Neural-network predictions (not simulated directly).

compound & method & remark & unrelaxed W$_{sep}$ [J/m²] \\
\hline
crystalline Ti$_{3}$Tl/HfO$_{2}$, with 4.5 O/nm² at the interface & ML-r2SCAN meta-GGA & a learned potential made the glass & 3.48 \\
NbTa/SiO$_{2}$ & ML-r2SCAN meta-GGA & a learned potential made the glass & 2.51 \\
Al3Ag on amorphous SiO2 & ML-r2SCAN meta-GGA & a learned potential made the glass & 0.62 \\
AuBe on amorphous SiO2 & ML-r2SCAN meta-GGA & a learned potential made the glass & 1.13 \\
Pt$_{3}$V/ZrO$_{2}$, with 7 O/nm² at the interface & ML-r2SCAN meta-GGA & a learned potential made the glass & 3.05 \\
CrGa on amorphous ZrO2 with 4.5 O/nm² between them & ML-r2SCAN meta-GGA & a learned potential made the glass & 2.34 \\
ScTi on amorphous ZrO2 with 7 O/nm² between them & ML-r2SCAN meta-GGA & a learned potential made the glass & 3.97 \\
NiMg on amorphous ZrO2 with 2 O/nm² between them & ML-r2SCAN meta-GGA & a learned potential made the glass & 3.10 \\
Lu3Zn on amorphous HfO2 with 2 O/nm² between them & ML-r2SCAN meta-GGA & a learned potential made the glass & 4.24 \\
Hf$_{3}$Be/HfO$_{2}$ & ML-r2SCAN meta-GGA & a learned potential made the glass & 3.87 \\
Mn3Ti on amorphous HfO2 & ML-r2SCAN meta-GGA & a learned potential made the glass & 3.48 \\
crystalline NiAlN$_{2}$/ZrO$_{2}$, with 2 O/nm² at the interface & ML-r2SCAN meta-GGA & a learned potential made the glass & 3.61 \\
largely disordered SrW/HfO$_{2}$ & ML-r2SCAN meta-GGA & a learned potential made the glass & 3.05 \\
InHf on amorphous Al2O3 & ML-r2SCAN meta-GGA & a learned potential made the glass & 1.05 \\
AgNb/HfO$_{2}$, with 7 O/nm² at the interface & ML-r2SCAN meta-GGA & a learned potential made the glass & 2.83 \\
crystalline Hf$_{3}$Ti/ZrO$_{2}$, with 4.5 O/nm² at the interface & ML-r2SCAN meta-GGA & a learned potential made the glass & 3.98 \\
crystalline HfTiN$_{2}$/ZrO$_{2}$ & ML-r2SCAN meta-GGA & a learned potential made the glass & 2.58 \\
crystalline TaMoN$_{2}$/HfO$_{2}$, with 4.5 O/nm² at the interface & ML-r2SCAN meta-GGA & a learned potential made the glass & 4.54 \\
Os$_{3}$Al/HfO$_{2}$, with 7 O/nm² at the interface & ML-r2SCAN meta-GGA & a learned potential made the glass & 3.04 \\
crystalline HfN/ZrO$_{2}$, with 4.5 O/nm² at the interface & ML-r2SCAN meta-GGA & a learned potential made the glass & 5.53 \\
Re$_{3}$Ru/HfO$_{2}$, with 7 O/nm² at the interface & ML-r2SCAN meta-GGA & a learned potential made the glass & 2.37 \\
crystalline MgNi/ZrO$_{2}$ & ML-r2SCAN meta-GGA & a learned potential made the glass & 2.81 \\
Cu/SiO$_{2}$ & ML-r2SCAN meta-GGA & a learned potential made the glass & 0.46 \\
MoNi/SiO$_{2}$ & ML-r2SCAN meta-GGA & a learned potential made the glass & 1.00 \\
crystalline Ta3ZrC4 on amorphous HfSiO4 with 4.5 O/nm² between them & ML-r2SCAN meta-GGA & a learned potential made the glass & 1.86 \\
crystalline MoC on amorphous Al2O3 with 7 O/nm² between them & ML-r2SCAN meta-GGA & a learned potential made the glass & 1.81 \\
crystalline VWC$_{2}$/HfO$_{2}$ & ML-r2SCAN meta-GGA & a learned potential made the glass & 1.37 \\
crystalline IrRh/SiO$_{2}$ & ML-r2SCAN meta-GGA & a learned potential made the glass & 0.49 \\
Rh$_{3}$Ti/HfO$_{2}$ & ML-r2SCAN meta-GGA & a learned potential made the glass & 2.32 \\
La$_{3}$Au/Al$_{2}$O$_{3}$ & ML-r2SCAN meta-GGA & a learned potential made the glass & 3.08 \\
Au$_{3}$Sc/SiO$_{2}$ & ML-r2SCAN meta-GGA & a learned potential made the glass & 0.92 \\
SbSi/Al$_{2}$O$_{3}$ & ML-r2SCAN meta-GGA & a learned potential made the glass & 0.61 \\